Estimates for ideal, clean interfaces

## fcc silver(111) grown on hexagonal Ru2B3(10-11)
ML-estimated r²SCAN+rVV10 results
work per unit area to separate the interface into two free surfaces: 2.73 J m⁻²